compound & method & remark & volumetric mass density [g/cm³] \\
\hline
a-Al$_{0.49}$Si$_{0.28}$Hf$_{0.23}$O$_{x}$N$_{y}$ (N/(N+O) = 0.64) & ML-r²SCAN+rVV10 & a learned potential made the glass & 5.03 \\
amorphous Al63Si28La9 oxide & ML-r²SCAN+rVV10 & a learned potential made the glass & 3.27 \\
B$_{11}$Hf$_{8}$Ta$_{81}$ amorphous alloy & ML-r²SCAN & a learned potential made the glass & 15.36 \\
amorphous Mo76Ta24 oxide & ML-r²SCAN+rVV10 & a learned potential made the glass & 5.19 \\
a-Zr$_{0.65}$Zn$_{0.29}$Ba$_{0.06}$O$_{1.65}$ & ML-r²SCAN+rVV10 & a learned potential made the glass & 5.50 \\
a-Sn$_{0.52}$Ti$_{0.24}$Al$_{0.14}$In$_{0.1}$O$_{1.88}$ & ML-r²SCAN+rVV10 & a learned potential made the glass & 5.69 \\
a-B$_{31}$Hf$_{5}$Mo$_{57}$N$_{7}$ & ML-r²SCAN & a learned potential made the glass & 9.10 \\
a-Mg$_{0.48}$Hf$_{0.37}$Si$_{0.15}$O$_{1.52}$ & ML-r²SCAN+rVV10 & a learned potential made the glass & 5.88 \\
a-Hf$_{0.75}$Si$_{0.2}$In$_{0.05}$O$_{1.975}$ & ML-r²SCAN+rVV10 & a learned potential made the glass & 7.89 \\
a-B$_{0.76}$Hf$_{0.16}$Y$_{0.08}$O$_{1.58}$ & ML-r²SCAN+rVV10 & a learned potential made the glass & 3.70 \\
Al$_{19}$B$_{19}$Fe$_{62}$ amorphous alloy & ML-r²SCAN & a learned potential made the glass & 6.29 \\
a-Ca$_{0.89}$Zr$_{0.11}$O$_{1.11}$ & ML-r²SCAN+rVV10 & a learned potential made the glass & 3.19 \\
a-Ta$_{0.84}$Zr$_{0.16}$O$_{2.42}$ & ML-r²SCAN+rVV10 & a learned potential made the glass & 7.29 \\
Nb$_{53}$Ni$_{27}$Si$_{20}$ amorphous alloy & ML-r²SCAN & a learned potential made the glass & 7.78 \\
a-Ba$_{0.54}$Si$_{0.46}$O$_{x}$N$_{y}$ (N/(N+O) = 0.5) & ML-r²SCAN+rVV10 & a learned potential made the glass & 4.61 \\
amorphous Sb33Ge15Ga7S45 & ML-r²SCAN+rVV10 & a learned potential made the glass & 4.35 \\